Output of a DFT surrogate for possibly hypothetical materials (not calculations)

CrTiAsO (space group P4/nmm, no. 129) was studied in ML-r²SCAN, where its ωp,max equals 3.3 eV.

Within ML-r²SCAN, CaLaPd (space group I4mm) is found to have an ωp,max of 3.5 eV.

IrTa₂B₂ (space group P4/mbm, no. 127) was studied in ML-r²SCAN, where its ωp,max equals 4.6 eV.

Al₄CuInCa₂ (space group Amm2, no. 38) was studied in ML-r²SCAN, where its ωp,max equals 4.6 eV.

Ga₂PtZr₆ (space group P-62m, no. 189) was studied in ML-r²SCAN, where its ωp,max equals 5.5 eV.

Within ML-r²SCAN, MgAu₃Cu₃ (space group Pmmn, no. 59) is found to have an ωp,max of 7.6 eV.

RuZnTaSc (space group P4mm, no. 99) was studied in ML-r²SCAN, where its ωp,max equals 2.4 eV.

Within ML-r²SCAN, Au₃IrLa₂As₄ (space group P-4m2, no. 115) is found to have an ωp,max of 3.9 eV.

Within ML-r²SCAN, NbRh2 (space group I41/amd) is found to have an ωp,max of 4.1 eV.

TaAuS₂ (space group P-6m2, no. 187) was studied in ML-r²SCAN, where its ωp,max equals 1.1 eV.

Within ML-r²SCAN, Co₂Fe₂BAs₂ (space group I4/m, no. 87) is found to have an ωp,max of 2.6 eV.

Hf3FeS7 (space group Cmcm) was studied in ML-r²SCAN, where its ωp,max equals 1.4 eV.